We used a machine-learned model to estimate what the named method would give for every value below; these are not calculations or measurements. Some random noise has been added.

Surrogate r2SCAN+rVV10 relaxed separation work (lower of the values for leaving the impurity on the film or on the substrate) for the Ag(111)/pseudobrookite-type Ta3N5(110) stack with O at 7.1 atoms per nm² between the layers (remark: this method failed its lab check): 1.1 J/m².
The surrogate HSE06 result for the defect binding energy (pair and separate parts all uncharged, positive means bound) of one Ti atom in an interstitial position as a nearest neighbour of the Al_i defect in zinc-blende CdTe is 1.56 eV.
The short answer is that the surrogate HSE06 pairwise binding energy for Ba occupying one Ge site immediately neighbouring Pt substituting for Ge in germanium (remark: all defects neutral) is 1.52 eV.
For Ta(110) deposited over 8.4e14 atoms/cm² of C on rock salt-type HfC(001) (remark: this method has passed no lab check, and failed one on pairs that react), surrogate r2SCAN+rVV10 gives the relaxed work of separation as 3.3 J/m².
According to surrogate r2SCAN, the impurity-modified work of separation for NiAl(110) in contact with rutile-type MgF2(110) across an interface containing Mn at an areal density of 12.6 nm^-2 (remark: not checked against measurements) equals 0.4 J/m².
If you need the relaxed adhesion energy (work per area to split the interface, minimized over which surface keeps the impurity) for Pt(111) on Ta3N5(110) (pseudobrookite structure) with a sheet density of 1.2e15 B atoms per cm² where the two meet (remark: not checked against measurements), surrogate r2SCAN gives 1.6 J/m2.
For a single S atom replacing Si at the interface between Cu and Si(110) (remark: an idealized interface), the segregation energy (minimum dopant energy over interface sites minus its energy within the semiconductor) at the surrogate r2SCAN level of theory is -1.79 eV.
The pair dissociation energy (energy needed to split the neutral pair into isolated neutral defects) that surrogate HSE06 assigns to germanium with substitutional Sr sitting right next to the Cr_Ge substitutional defect is 2.0 eV.
When an interstitial W atom directly beside substitutional As on the W site in WS2 (P63/mmc) is treated with surrogate HSE06, the pair binding strength (energy by which the neutral pair lies below its separate neutral constituents) is 2.52 eV.
System: ZrNi3 on Si(001) with the Mo_i defect at the interface (remark: an idealized interface); functional: surrogate r2SCAN; dopant segregation energy (best interface site relative to the semiconductor interior, negative if the interface is preferred): -2.36 eV.
We report the surrogate HSE06 pairwise binding energy for the nearest-neighbour pair of one Li atom in an interstitial position and Si at a site normally held by O in α-Al2O3 (remark: all defects neutral) as 3.30 eV.
Property: neutral complex binding energy; system: the 1NN complex of Mo at a site normally held by Ca with Si on the F sublattice in fluorite CaF2; surrogate HSE06 value: about 5.2 eV.
The surrogate HSE06 value of the pair binding energy (energy of the isolated neutral defects minus that of the neutral pair) for a vacant Cu site in the first coordination shell of the Sb_Cu substitutional defect in cuprite Cu2O is 1.7 eV.
If you need the binding energy (neutral pair relative to its separate neutral parts, positive if bound) for the 1NN complex of Sn occupying one Ge site with As on the Si sublattice in SiGe, ordered as zinc blende (the real alloy is random), surrogate HSE06 gives about 0.64 eV.
